Machine-learning estimates, not calculations

Crystal & Space group & System & Theory & Result \\
\hline
zinc-blende Si0.5Ge0.5 & - & complex formed by a vacant Ge site and substitutional S on the Si site, ordered mixed crystal & ML-hybrid DFT (HSE06) & pair binding energy (neutral defects, isolated defects minus complex) 2.64 eV \\
beta-Si3N4 & - & complex formed by an O interstitial defect and substitutional Re on the Si site & ML-estimated hybrid DFT (HSE06) & pair binding energy (Re_Si⁺¹ + O_i⁰ -> (Re_Si–O_i)⁺¹, isolated defects minus complex) 0.78 eV \\
2H-MoS2 & - & complex formed by substitutional Re on the Mo site and substitutional Lu on the Mo site & ML-hybrid DFT (HSE06) & pair binding energy (Lu_Mo⁻¹ + Re_Mo⁰ -> (Lu_Mo–Re_Mo)⁻¹, isolated defects minus complex) 0.03 eV \\
InGaZnO4 & P2/m & Mg on Ga's site next to O on Ga's site, an ordered alloy & ML-hybrid DFT (HSE06) & pair binding energy (neutral defects, isolated defects minus complex) 2.58 eV \\
ZnO & - & complex formed by a Cl interstitial defect and substitutional Se on the O site & ML-predicted hybrid DFT (HSE06) & pair binding energy (EF = Ev + Eg/2, isolated defects minus complex) 0.07 eV \\
diamond-cubic Ge & Fd-3m & H on Ge's site next to N on Ge's site & estimated hybrid DFT (HSE06) & pair binding energy (n-type limit, EF = Ec, isolated defects minus complex) 0.24 eV \\
cubic Y2O3 & Ia-3 & In on Y's site next to interstitial Cu & ML-predicted hybrid DFT (HSE06) & pair binding energy (n-type limit, EF = Ec, isolated defects minus complex) 0.05 eV \\
wurtzite GaN & P63mc & interstitial Mn next to interstitial Na & estimated hybrid DFT (HSE06) & pair binding energy (Mn_i⁺¹ + Na_i⁺¹ -> (Mn_i–Na_i)⁺², isolated defects minus complex) -0.17 eV \\
monoclinic ZrO2 & P21/c & Ga on Zr's site next to a vacancy of Zr & ML-estimated hybrid DFT (HSE06) & pair binding energy (neutral defects, isolated defects minus complex) 1.01 eV \\
MgO & - & complex formed by substitutional Cl on the O site and substitutional As on the O site & surrogate hybrid DFT (HSE06) & pair binding energy (As_O⁻¹ + Cl_O⁺¹ -> (As_O–Cl_O)⁰, isolated defects minus complex) 0.59 eV \\
diamond (C) & - & complex formed by a N interstitial defect and a monovacancy & ML-predicted hybrid DFT (HSE06) & pair binding energy (n-type limit, EF = Ec, isolated defects minus complex) 4.31 eV \\
α-Al2O3 & - & complex formed by substitutional Li on the Al site and substitutional Li on the Al site & ML-predicted hybrid DFT (HSE06) & pair binding energy (neutral defects, isolated defects minus complex) 1.42 eV \\